Surrogate-model predictions

- Bi (0001) on top of CrO₂ (101): estimated r2SCAN+rVV10 work of interfacial separation 0.79 J/m2